Estimated by a model fitted to DFT

Ti (0001)/rutile-structured SiO2 (100) interface; ML-predicted r2SCAN+rVV10 (remark: this method failed a lab check: a work of adhesion's change between two substrates); interfacial cleavage energy 2.23 J/m^2
Al (111) with a TiRe (111) overlayer; ML-predicted r2SCAN+rVV10; work of separation (WoS) 4.7 J/m^2
Bi (01-12) with a Ru (10-11) overlayer; ML-predicted r2SCAN+rVV10; work of separation (WoS) 2.89 J/m^2
K (110)/BaO-terminated BaZrO3 (001) interface; ML-predicted r2SCAN+rVV10 (remark: this method failed a lab check: a work of adhesion's change between two substrates); interfacial cleavage energy 0.31 J/m^2